# Values estimated by a neural network for materials that may not exist (not first-principles results)

We ran ML-r2SCAN+rVV10 on GaAgI2Br2 (Cm) (at 300 K) and found that its monoisotopic lattice thermal conductivity is 0.32 W/(m K).
When Fe$_2$TaAl (Fm$\bar{3}$m) (at 300 K) is calculated with ML-r²SCAN, the monoisotopic lattice thermal conductivity is 52 W/(m K).
When Ba$_2$SrCaMo$_4$O$_{16}$ (P2$_1$) (temperature: 300) is calculated with ML-r²SCAN, the average LTC at 300 K excluding isotope scattering, from r2SCAN Boltzmann transport calculations is 0.8 W/(m K).
We ran ML-r2SCAN+rVV10 on SrZn$_3$O$_4$ (Cm) and found that its average LTC at 300 K excluding isotope scattering, from r2SCAN Boltzmann transport calculations is 5 W/(m K).
When RbYU$_2$O$_8$ (R$\bar{3}$m) (at 300 K) is calculated with ML-r²SCAN, the monoisotopic lattice thermal conductivity is 5 W/(m K).
We ran ML-r2SCAN+U on Cs$_3$SbO$_3$ (P2$_1$/c) (at 300 K) and found that its monoisotopic lattice thermal conductivity is 0.5 W/(m K).
When perovskite calcium hafnium sulfide (temperature: 300) is calculated with ML-r2SCAN+rVV10, the average LTC at 300 K excluding isotope scattering, from r2SCAN Boltzmann transport calculations is 2.6 W/(m K).
When Sr$_2$Mg$_3$PtS$_3$O$_{16}$ (P4$_2$/m) (at 300 K) is calculated with ML-r²SCAN, the monoisotopic lattice thermal conductivity is 2.9 W/(m K).
When RbSrC$_2$S (C2/m) is calculated with ML-r²SCAN, the average LTC at 300 K excluding isotope scattering, from r2SCAN Boltzmann transport calculations is 2.6 W/(m K).
We ran ML-r2SCAN+U on MgMn$_4$O$_8$ (Imm2) (at 300 K) and found that its monoisotopic lattice thermal conductivity is 14 W/(m K).
When TiB$_3$O$_6$ (P6$_3$/m) (at 300 K) is calculated with ML-r2SCAN+U, the monoisotopic lattice thermal conductivity is 7 W/(m K).
When Cs10Rb3Na5Te4Pt3F2 (Pm) (temperature: 300) is calculated with ML-r2SCAN+rVV10, the average LTC at 300 K excluding isotope scattering, from r2SCAN Boltzmann transport calculations is 0.3 W/(m K).
When LaAcO3 (Pmmn) (at 300 K) is calculated with ML-r2SCAN+U, the monoisotopic lattice thermal conductivity is 3.0 W/(m K).
When Mg$_2$USeO$_8$ (P2$_1$/c) (at 300 K) is calculated with ML-r²SCAN, the monoisotopic lattice thermal conductivity is 7 W/(m K).
When La$_9$AlGaBi$_3$Se$_{12}$ (C2/c) (at 300 K) is calculated with ML-r²SCAN, the monoisotopic lattice thermal conductivity is 0.9 W/(m K).
When SrNi2(PO4)2 (P-1) (at 300 K) is calculated with ML-r2SCAN+U, the monoisotopic lattice thermal conductivity is 2.5 W/(m K).
When Zn$_4$Si$_2$O$_7$(O$_3$) (Imm2) is calculated with ML-r²SCAN, the average LTC at 300 K excluding isotope scattering, from r2SCAN Boltzmann transport calculations is 7 W/(m K).
When Cd$_3$Na$_2$S$_4$ (C2/m) (at 300 K) is calculated with ML-r2SCAN+rVV10, the monoisotopic lattice thermal conductivity is 1.2 W/(m K).
We ran ML-r²SCAN on Cd$_2$SmNbO$_6$ (P2$_1$) (temperature: 300) and found that its average LTC at 300 K excluding isotope scattering, from r2SCAN Boltzmann transport calculations is 1.9 W/(m K).
We ran ML-r2SCAN+rVV10 on In2Te2S (Cc) (at 300 K) and found that its monoisotopic lattice thermal conductivity is 1.9 W/(m K).
When AgAl$_5$S$_8$ (P$\bar{4}$2m) is calculated with ML-r²SCAN, the average LTC at 300 K excluding isotope scattering, from r2SCAN Boltzmann transport calculations is 4 W/(m K).
When RbCuVO$_4$ (I$\bar{4}$) (at 300 K) is calculated with ML-r²SCAN, the monoisotopic lattice thermal conductivity is 1.5 W/(m K).
We ran ML-r²SCAN on Zn$_3$Al$_2$TeS$_5$ (P2/c) (at 300 K) and found that its monoisotopic lattice thermal conductivity is 6 W/(m K).
When Sr$_4$Fe$_6$PSeO$_{14}$ (I$\bar{4}$3m) is calculated with ML-r²SCAN, the average LTC at 300 K excluding isotope scattering, from r2SCAN Boltzmann transport calculations is 1.2 W/(m K).
When YScS3 (Pnma) is calculated with ML-r²SCAN, the average LTC at 300 K excluding isotope scattering, from r2SCAN Boltzmann transport calculations is 2.1 W/(m K).
We ran ML-r2SCAN+rVV10 on K$_3$TlIn$_8$S$_{16}$ (Fd$\bar{3}$m) (temperature: 300) and found that its average LTC at 300 K excluding isotope scattering, from r2SCAN Boltzmann transport calculations is 1.1 W/(m K).
When tetragonal ScSnTaO₆ (P4₂nm, #102) (at T = 300 K) is calculated with ML-r²SCAN, the monoisotopic lattice thermal conductivity is 15 W/(m K).
When Al$_3$SbTe$_2$Se (Pc) (at 300 K) is calculated with ML-r2SCAN+rVV10, the monoisotopic lattice thermal conductivity is 7 W/(m K).
We ran ML-r²SCAN on Sc2MgSe4 (Fd-3m) (at 300 K) and found that its monoisotopic lattice thermal conductivity is 7 W/(m K).
We ran ML-r²SCAN on ThBeSbN (P4/nmm) (temperature: 300) and found that its average LTC at 300 K excluding isotope scattering, from r2SCAN Boltzmann transport calculations is 11 W/(m K).
When InAl$_2$P$_3$ (Cmc2$_1$) is calculated with ML-r2SCAN+rVV10, the average LTC at 300 K excluding isotope scattering, from r2SCAN Boltzmann transport calculations is 28 W/(m K).
We ran ML-r²SCAN on lithium indate (Pna2$_1$) and found that its average LTC at 300 K excluding isotope scattering, from r2SCAN Boltzmann transport calculations is 11 W/(m K).